# Estimates from a network trained on simulations for possibly hypothetical materials (not first-principles results)

Crystal & Space group & System & Functional & Energy cost of swapping two nearby atoms [eV] \\
\hline
Tl2MgB4O10 & P21/c & Mg and B on each other's sites, charge: 0 & ML-DFT-r2SCAN & 1.9 \\
SrMgTe$_{2}$ & P2/m, #10 & Sr–Mg antisite pair, charge: 0 & ML-r2SCAN+rVV10 & 1.0 \\
NiPt2S3 & I-4m2 & Ni and Pt on each other's sites, charge: 0 & ML-DFT-r2SCAN & 0.1 \\
LaYMg7Bi4O16 & P21/m & La and Y on each other's sites, charge: 0 & ML-DFT-r2SCAN & 0.1 \\